{"compound": "TmSiH2ClO3", "space_group": "Pnma", "method": "ML-r2SCAN+rVV10", "remark": "4f levels left out", "estimated electronic band gap [eV]": 5.65}
{"compound": "Zr3SnSe2S6", "space_group": "P212121", "method": "ML-rev-vdW-DF2", "estimated electronic band gap [eV]": 0.35}
{"compound": "Y11AsF36", "space_group": "P1", "method": "ML-r²SCAN", "estimated electronic band gap [eV]": 5.70}
{"compound": "Ga2V5Sb", "space_group": "Fmmm", "method": "ML-r2SCAN+rVV10", "estimated electronic band gap [eV]": 0.00}
{"compound": "HfBi24Sb7Se48", "space_group": "Cm", "method": "ML-r2SCAN+rVV10", "estimated electronic band gap [eV]": 0.00}
{"compound": "Sr5Nb3Al2P10Rh5", "space_group": "I-4m2", "method": "ML-r²SCAN", "estimated electronic band gap [eV]": 0.00}
{"compound": "InSc3Se6", "space_group": "Pnnm", "method": "ML-r²SCAN", "estimated electronic band gap [eV]": 1.00}
{"compound": "WZrLi2O6", "space_group": "R3", "method": "ML-r²SCAN", "estimated electronic band gap [eV]": 3.68}